Surrogate-model predictions

| crystal | theory | remark | W$_{sep}$ [J m⁻²] |
|---|---|---|---|
| Cmcm Y$_{3}$Ge$_{4}$(001) on R3m InSe(0001) | surrogate r²SCAN+rVV10 | this method failed a lab check: work of separation | 0.69 |